# Approximate values from a learned model for known or invented materials

Crystal  Space group  Functional  Result
rhombohedral MgPSe3(0001)/tetragonal La2Pd2O5(110) interface  -  ML-r2SCAN+rVV10 with HSE06 band edges  valence band step from the substrate to the film -1.38 eV
NbCu16Y7O32  C2  ML-r2SCAN+U  electron effective mass 2.45 mₑ